Compound  Space group  Theory  Remark  Result
SnY2S5  C2/m, #12  ML-r²SCAN  -  bulk modulus K 45.2 GPa
FeCd2TlLiS4  P3m1, #156  ML-r²SCAN  without LO-TO splitting  highest optical phonon frequency at Γ 390 cm^-1